Predictions of a model fitted to DFT for real and hypothetical materials (not simulated directly):

With ML-r²SCAN, we obtain for HfAl8Mo3Rh2 (P4/mmm) an rms Fermi velocity ⟨v_F²⟩^(1/2) of 3.84 ×10⁵ m/s. Calculations on Sc6Ni16Al7 (#225) with ML-r²SCAN yield an rms Fermi velocity ⟨v_F²⟩^(1/2) of 2.25 ×10⁵ m/s. Calculations on La24Ga2Ir4Ru3 (C2/m) with ML-r²SCAN+rVV10 yield an rms Fermi velocity ⟨v_F²⟩^(1/2) of 2.04 ×10⁵ m/s. With ML-r²SCAN, we obtain for Y6Cu2Se (#14) an rms Fermi velocity ⟨v_F²⟩^(1/2) of 1.63 ×10⁵ m/s. With ML-r²SCAN, we obtain for Sc2NiSn6 (#65) an rms Fermi velocity ⟨v_F²⟩^(1/2) of 7.18 ×10⁵ m/s. Calculations on Sr10Ta3Si19 (#98) with ML-r²SCAN yield an rms Fermi velocity ⟨v_F²⟩^(1/2) of 2.20 ×10⁵ m/s. With ML-r²SCAN, we obtain for TcTeS (#216) an rms Fermi velocity ⟨v_F²⟩^(1/2) of 1.91 ×10⁵ m/s. Calculations on ScNi6Al6 (#71) with ML-r²SCAN yield an rms Fermi velocity ⟨v_F²⟩^(1/2) of 3.65 ×10⁵ m/s. With ML-r²SCAN, we obtain for YZr16Nb2Al7Si14 (#11) an rms Fermi velocity ⟨v_F²⟩^(1/2) of 3.30 ×10⁵ m/s. With ML-r²SCAN, we obtain for Ni2SnP (#115) an rms Fermi velocity ⟨v_F²⟩^(1/2) of 6.18 ×10⁵ m/s. With ML-r²SCAN, we obtain for Ca2RhIrZn (#44) an rms Fermi velocity ⟨v_F²⟩^(1/2) of 5.26 ×10⁵ m/s. With ML-r²SCAN, we obtain for Ni4ZnPt5 (#47) an rms Fermi velocity ⟨v_F²⟩^(1/2) of 4.37 ×10⁵ m/s. Calculations on Hf8BN7 (#225) with ML-r²SCAN yield an rms Fermi velocity ⟨v_F²⟩^(1/2) of 7.11 ×10⁵ m/s. With ML-r²SCAN, we obtain for KPt4Ge2 (#136) an rms Fermi velocity ⟨v_F²⟩^(1/2) of 5.27 ×10⁵ m/s. With ML-r²SCAN, we obtain for Pd2MnB6 (#191) an rms Fermi velocity ⟨v_F²⟩^(1/2) of 4.28 ×10⁵ m/s. Calculations on Sr2Mg2Ag15 (#166) with ML-r²SCAN yield an rms Fermi velocity ⟨v_F²⟩^(1/2) of 8.0 ×10⁵ m/s.